ML-HSE06 + SOC gives GaAs/AlSb on GaP(110) (remark: this method failed a lab check) a ΔEc (AlSb relative to GaAs) of -0.55 eV. ML-r2SCAN with HSE06 band edges predicts that the Au2Pb/Si(001) interface, with Ba segregation (remark: this method failed a lab check) has an n-type Schottky barrier of 0.49 eV.